formula, symmetry, system, functional, remark, result
SnGa2CdP4, "I-4, No. 82", "antisite Ga on the P sublattice (GaP), under the most favorable growth conditions for the defect", ML-r2SCAN with HSE06 band edges, further charges may be stable, formation energy for EF in the middle of the band gap 1.91 eV
Ti5BaO11, "P21/c, No. 14", "H at an interstitial site (H_i), under the most favorable growth conditions for the defect", ML-r2SCAN with HSE06 band edges, further charges may be stable, formation energy for EF in the middle of the band gap -0.36 eV
CdKP, "P4/nmm, No. 129", "In incorporated on the Cd sublattice (InCd), under the most favorable growth conditions for the defect", ML-r2SCAN with HSE06 band edges, further charges may be stable, formation energy for EF in the middle of the band gap 0.01 eV
SnZnAsP, "I212121, No. 24", "Pr incorporated on the Sn sublattice (PrSn), under the most favorable growth conditions for the defect", ML-r2SCAN with HSE06 band edges, further charges may be stable, formation energy for EF in the middle of the band gap 2.28 eV
InYO3, "Ibca, No. 73", "Mg incorporated on the Y sublattice (MgY), under the most favorable growth conditions for the defect", ML-r2SCAN with HSE06 band edges, further charges may be stable, formation energy for EF in the middle of the band gap 1.25 eV
AlTaCaO5, "Fd-3m, No. 227", "native Al interstitial (Al_i), under the most favorable growth conditions for the defect", ML-r2SCAN with HSE06 band edges, further charges may be stable, formation energy for EF in the middle of the band gap -0.63 eV
SnCd2P2CN2, "Pnma, No. 62", "antisite Sn on the Cd sublattice (SnCd), under the most favorable growth conditions for the defect", ML-r2SCAN with HSE06 band edges, further charges may be stable, formation energy for EF in the middle of the band gap 1.19 eV
MgB2O3F2, "P21, No. 4", "S incorporated on the F sublattice (SF), under the most favorable growth conditions for the defect", ML-r2SCAN with HSE06 band edges, further charges may be stable, formation energy for EF in the middle of the band gap 2.62 eV
FeTe2, Pnnm, "N on Te's site, in the growth that favours it most", ML-r2SCAN with HSE06 band edges, further charges may be stable, formation energy for EF in the middle of the band gap 4.48 eV
CdCu2SiTe4, "Pmn21, No. 31", H at an interstitial site (H_i), "an ML model of the study of a defect (r2SCAN, against HSE06's band edges)", further charges may be stable, "defect formation energy for a midgap Fermi level, minimized over the allowed atomic chemical potentials 1.48 eV"
Ag2Ga2SeS3, C2, "Ni on Ga's site, in the growth that favours it most", ML-r2SCAN with HSE06 band edges, further charges may be stable, formation energy for EF in the middle of the band gap 0.68 eV
GaY3S6, "Cmc21, No. 36", "Hf incorporated on the Y sublattice (HfY), under the most favorable growth conditions for the defect", ML-r2SCAN with HSE06 band edges, further charges may be stable, formation energy for EF in the middle of the band gap 0.04 eV
ZnCd2MgSe4, "I-4, No. 82", "Dy incorporated on the Cd sublattice (DyCd), under the most favorable growth conditions for the defect", ML-r2SCAN+rVV10 with HSE06 band edges, further charges may be stable, formation energy for EF in the middle of the band gap 0.64 eV
Y7LaO12, "C2/c, No. 15", "H at an interstitial site (H_i), under the most favorable growth conditions for the defect", ML-r2SCAN with HSE06 band edges, further charges may be stable, formation energy for EF in the middle of the band gap 0.87 eV
MgZnO2, P3m1, Se on O's site, "an ML model of the study of a defect (r2SCAN, against HSE06's band edges)", further charges may be stable, "defect formation energy for a midgap Fermi level, minimized over the allowed atomic chemical potentials 1.33 eV"
VCu2NaSe4, "P-42m, No. 111", "Se vacancy defect (Va_Se), under the most favorable growth conditions for the defect", ML-r2SCAN with HSE06 band edges, further charges may be stable, formation energy for EF in the middle of the band gap 2.56 eV
WMgO4, "P2/c, No. 13", H at an interstitial site (H_i), "an ML model of the study of a defect (r2SCAN, against HSE06's band edges)", further charges may be stable, "defect formation energy for a midgap Fermi level, minimized over the allowed atomic chemical potentials -0.13 eV"
ZnInAsSe, R3m, S on As's site, "an ML model of the study of a defect (r2SCAN+rVV10, against HSE06's band edges)", further charges may be stable, "defect formation energy for a midgap Fermi level, minimized over the allowed atomic chemical potentials 0.16 eV"
TiMg4N4, "P-1, No. 2", "antisite Ti on the Mg sublattice (TiMg), under the most favorable growth conditions for the defect", ML-r2SCAN with HSE06 band edges, further charges may be stable, formation energy for EF in the middle of the band gap -0.78 eV
Mg3CdS4, P-43m, Tc on S's site, "an ML model of the study of a defect (r2SCAN, against HSE06's band edges)", further charges may be stable, "defect formation energy for a midgap Fermi level, minimized over the allowed atomic chemical potentials 4.53 eV"
laurionite-type SrOHI, -, "native H interstitial (H_i), under the most favorable growth conditions for the defect", ML-r2SCAN+rVV10 with HSE06 band edges, further charges may be stable, formation energy for EF in the middle of the band gap 1.53 eV
LaV3O9, P21/m, "Al on La's site, in the growth that favours it most", ML-r2SCAN with HSE06 band edges, further charges may be stable, formation energy for EF in the middle of the band gap 2.60 eV
Cu2SrS2, "I41/amd, No. 141", "antisite S on the Cu sublattice (SCu), under the most favorable growth conditions for the defect", ML-r2SCAN with HSE06 band edges, further charges may be stable, formation energy for EF in the middle of the band gap 1.57 eV
Ba2Si5N8, Pmn21, interstitial H, "an ML model of the study of a defect (r2SCAN, against HSE06's band edges)", further charges may be stable, "defect formation energy for a midgap Fermi level, minimized over the allowed atomic chemical potentials 1.32 eV"
Mg2Ge3O8, "C2/m, No. 12", "Sb incorporated on the Ge sublattice (SbGe), under the most favorable growth conditions for the defect", ML-r2SCAN with HSE06 band edges, further charges may be stable, formation energy for EF in the middle of the band gap 0.03 eV
ordered CdS0.25Se0.75, "R3m, No. 160", "antisite S on the Cd sublattice (SCd), under the most favorable growth conditions for the defect", ML-r2SCAN+rVV10 with HSE06 band edges, further charges may be stable, formation energy for EF in the middle of the band gap 2.18 eV
TiZrCa2Si2O10, "P-1, No. 2", "Hg incorporated on the Si sublattice (HgSi), under the most favorable growth conditions for the defect", ML-r2SCAN with HSE06 band edges, further charges may be stable, formation energy for EF in the middle of the band gap 3.58 eV
chalcopyrite CdSiSb2, -, "P incorporated on the Si sublattice (PSi), under the most favorable growth conditions for the defect", ML-r2SCAN+rVV10 with HSE06 band edges, further charges may be stable, formation energy for EF in the middle of the band gap 1.25 eV
Al2GaP3, "Cc, No. 9", vanadium incorporated on the Al sublattice, "an ML model of the study of a defect (r2SCAN, against HSE06's band edges)", further charges may be stable, "defect formation energy for a midgap Fermi level, minimized over the allowed atomic chemical potentials 1.54 eV"
Al2InSb3, "Cc, No. 9", "Cr incorporated on the Al sublattice (CrAl), under the most favorable growth conditions for the defect", ML-r2SCAN+rVV10 with HSE06 band edges, further charges may be stable, formation energy for EF in the middle of the band gap 1.30 eV
B4C, "Cm, No. 8", Se at an interstitial site (Se_i), "an ML model of the study of a defect (r2SCAN, against HSE06's band edges)", further charges may be stable, "defect formation energy for a midgap Fermi level, minimized over the allowed atomic chemical potentials 8.67 eV"
Ti4BaO9, "Pmmn, No. 59", "La incorporated on the Ba sublattice (LaBa), under the most favorable growth conditions for the defect", ML-r2SCAN with HSE06 band edges, further charges may be stable, formation energy for EF in the middle of the band gap -0.91 eV